Within ML-r2SCAN+U+rVV10, Y2CoPdO6 [#14] is found to have a predicted band gap of 1.50 eV.

Within ML-DFT (r2SCAN), Cu3Mn(ClO3)6 [#2] is found to have a bulk modulus of 22.6 GPa.

A vacancy on the oxygen sublattice in KErO2 [#166] was studied in ML-hybrid DFT (HSE06) (remark: further charges may be stable; 4f levels left out), where its transition level above valence band (+1/0) equals 4.29 eV.

Substitutional tellurium on the antimony site in Ca5Ga2Sb6 [#55] (optimal growth conditions for forming the defect) was studied in ML-r2SCAN+rVV10 with HSE06 band edges (remark: further charges may be stable), where its formation energy with Fermi level in mid gap equals 0.84 eV.

Sr8SiGe7O24 [#147] was studied in ML-DFT-PBEsol, where its bulk modulus equals 102 GPa.

CeMnSbO [#129] (temp. 300 K) was studied in ML-DFT (r2SCAN), where its isotopically pure lattice thermal conductivity equals 4.7 W/(m K).

Ac3TiO5(OH)3 [#9] was studied in ML-DFT (r2SCAN), where its hole mass equals 4.1 m_e.

Within an ML model of the study of a defect (r2SCAN, against HSE06's band edges), interstitial hydrogen in HfTiO4 (hafnium titanate) [#2] (remark: further charges may be stable) is found to have a defect's formation energy in mid-gap, under the growth that favours it of 0.21 eV.